## Ta2VPt6Ga3 in No. 139
ML-r2SCAN results
predicted Eg: 0.0 eV